Learned estimates of DFT results for known or invented materials (not simulated directly)

Au1 S1 Se2 Sr1 Y1(130) surface (Cmcm, no. 63) by an ML model of the study of adsorption in HSE06+D4 (starting from r2SCAN's structures) => CO adsorption energy (HSE06+D4) -0.6 eV
Co1 Nb2 S4 Te1(110) surface (Cmcm, no. 63) by an ML model of the study of adsorption in HSE06 (starting from r2SCAN's structures) => H2O adsorption energy (HSE06) -0.5 eV
Hf1 Pd1 Ta1 Ti1(001) surface (P4mm, no. 99) by ML-RPBE => RPBE adsorption energy of CH3 0.3 eV
Pd8SbTe2 (C2/m), (51-1) surface by an ML model of the study of adsorption in HSE06 (starting from r2SCAN's structures) => S adsorption energy (HSE06) -0.8 eV
Cu2 Si2 Sr1(103) surface (I4/mmm, no. 139) by ML-RPBE => RPBE adsorption energy of CO -0.6 eV
As2 Ca1 Cu1 Y1(0001) surface (P6_3mc, no. 186) by an ML model of the study of adsorption in HSE06+D4 (starting from r2SCAN's structures) => H* adsorption energy ΔE_ads (hybrid DFT, HSE06+D4) -0.1 eV
Ni2ZnSi (P4/mmm), (100) surface by ML-RPBE => DFT (RPBE) adsorption energy for S* -1.5 eV
W5RuOsIr5 (P2/m), (110) surface by an ML model of the study of adsorption in HSE06+D4 (starting from r2SCAN's structures) => OH adsorption energy (HSE06+D4) -1.1 eV
Ba2ZnAl (R3m), (0001) surface by ML-RPBE => DFT (RPBE) adsorption energy for H* -0.4 eV
C4 Hf2 In3(0001) surface (P6_3/mmc, no. 194) by ML-RPBE => RPBE adsorption energy of CO 0.0 eV
Ag1 Rb1 Te3 Th1(001) surface (Cmcm, no. 63) by an ML model of the study of adsorption in HSE06 (starting from r2SCAN+rVV10's structures) => CO adsorption energy (HSE06) -0.4 eV
face-centered cubic ruthenium(111) surface by ML-RPBE => RPBE adsorption energy of CO -1.7 eV
Nb1 O4 Th1(110) surface (P-1, no. 2) by ML-RPBE => DFT (RPBE) adsorption energy for H* -0.1 eV
AgMg2AlTe4 (I-42m), (102) surface by ML-DFT-r2SCAN => r2SCAN-calculated hydrogen adsorption energy ΔE_H 0.8 eV
L21 Co2FeAl(110) surface by an ML model of the study of adsorption in HSE06+D4 (starting from r2SCAN's structures) => CO adsorption energy (HSE06+D4) -2.2 eV
Ge1 Si1 Sr1 Zn3(01-15) surface (R-3m, no. 166) by ML-DFT-r2SCAN => E_ads of H2O (r2SCAN) -0.6 eV
In1 Nb1 O3(001) surface (C2/m, no. 12) by an ML model of the study of adsorption in HSE06 (starting from r2SCAN's structures) => H adsorption energy (HSE06) 0.6 eV
Rh4 Si1 Zr1(111) surface (F-43m, no. 216) by ML-DFT-r2SCAN => r2SCAN-calculated chlorine adsorption energy ΔE_Cl -1.8 eV
Cd4SeS3 (R3m), (11-20) surface by an ML model of the study of adsorption in HSE06+D4 (starting from r2SCAN's structures) => O* adsorption energy ΔE_ads (hybrid DFT, HSE06+D4) 2.4 eV
As4 Th2 Zr3(10-11) surface (P-3m1, no. 164) by ML-DFT-r2SCAN => r2SCAN-calculated oxygen adsorption energy ΔE_O -3.3 eV
Ca4 Ga3 Ge1(001) surface (Pmm2, no. 25) by ML-RPBE => DFT (RPBE) adsorption energy for N* -0.3 eV
Al1 Hf1 Pt2 Sr1(110) surface (I-4m2, no. 119) by an ML model of the study of adsorption in HSE06 (starting from r2SCAN's structures) => CO adsorption energy (HSE06) -1.7 eV
Ba1 Mn3 S4(120) surface (Pma2, no. 28) by an ML model of the study of adsorption in HSE06 (starting from r2SCAN+rVV10's structures) => O adsorption energy (HSE06) 1.0 eV
Mg1 Pd5 Te1(001) surface (P4/mmm, no. 123) by an ML model of the study of adsorption in HSE06+D4 (starting from r2SCAN's structures) => S* adsorption energy ΔE_ads (hybrid DFT, HSE06+D4) -1.7 eV
Au1 Mn1 Ta1(210) surface (Pnma, no. 62) by ML-DFT-r2SCAN => r2SCAN-calculated fluorine adsorption energy ΔE_F -1.8 eV
Ba4 Bi3(100) surface (I-43d, no. 220) by ML-RPBE => DFT (RPBE) adsorption energy for O* -0.1 eV
RhPtSn (P63/mmc), (21-32) surface by ML-RPBE => DFT (RPBE) adsorption energy for S* -1.1 eV
Co1 La6 Ru2(010) surface (P2_1/c, no. 14) by ML-RPBE => DFT (RPBE) adsorption energy for N* -1.5 eV
Ge3 N2 Th4(113) surface (C2/m, no. 12) by an ML model of the study of adsorption in HSE06 (starting from r2SCAN's structures) => H adsorption energy (HSE06) -0.6 eV
Cr2O5 (I-4), (101) surface by ML-DFT-r2SCAN => r2SCAN-calculated oxygen adsorption energy ΔE_O 1.6 eV
perovskite gadolinium manganite(100) surface by an ML model of the study of adsorption in HSE06+D4 (starting from r2SCAN's structures) => NH3 adsorption energy (HSE06+D4) -1.1 eV
B2 Bi4 O9(011) surface (P2_1/c, no. 14) by ML-RPBE => DFT (RPBE) adsorption energy for H* 0.5 eV